# Machine-learning estimates for real and hypothetical materials (not calculations)

Within ML-r²SCAN+rVV10, tetragonal Mg2SbF (P4/nmm) is found to have a net moment of 0.000 μB/atom.
tetragonal Ti8NiZn3 (P4/mmm) was studied in ML-r2SCAN meta-GGA, where its colour CIELAB (L*) equals 80.7.